Pt₃₁GeS₃₂ [P4̄m2]; ML-DFT-r2SCAN; electronic contribution to the dielectric constant from r2SCAN: 12.8
Sr3Al4O9 [R-3m]; ML-PBE0; ion-clamped dielectric constant: 2.78
Mg₉In₆Ag₄P₁₈ [I4̄3m]; ML-DFT-HSE06; ion-clamped dielectric constant: 10.7
Ta₂Co₂AlSb [I4̄2d]; ML-DFT-r2SCAN; electronic contribution to the dielectric constant from r2SCAN: 19.8
SrCa₅Br₁₂ [C2/m]; ML-DFT-r2SCAN; electronic contribution to the dielectric constant from r2SCAN: 2.94
SrSn₄Se₆ [P1]; ML-HSE06, on the structure from r2SCAN+rVV10; ion-clamped dielectric constant from the HSE06 hybrid functional: 10.2
KTl2BS3 [P1]; ML-DFT-HSE06; ion-clamped dielectric constant: 5.35
NaAlO2 [R-3m]; ML-DFT-r2SCAN; electronic contribution to the dielectric constant from r2SCAN: 2.82
SrCaTi2S6O24 [R3c]; ML-DFT-HSE06; ion-clamped dielectric constant: 2.79
ScGeNbO₆ [P4₂nm]; ML-DFT-r2SCAN; ion-clamped dielectric constant: 4.99
Li₆Si₃Hg₃Te₄Se₆S₂ [Imm2]; ML-DFT-r2SCAN; ion-clamped dielectric constant: 6.22
ZrVO3 [R3c]; ML-HSE06, on the structure from r2SCAN+U; ion-clamped dielectric constant: 5.57
Ba3Sr3SiSnO2 [Cm]; ML-DFT-HSE06; ion-clamped dielectric constant: 10.2
Nd₄FeOS₆ [P6₃mc]; ML-DFT-HSE06; ion-clamped dielectric constant: 6.35
MgGe₂Se₃ [Immm]; ML-DFT-r2SCAN; electronic contribution to the dielectric constant from r2SCAN: 22.0
aluminum telluride [Imm2]; ML-DFT-HSE06; ion-clamped dielectric constant: 6.90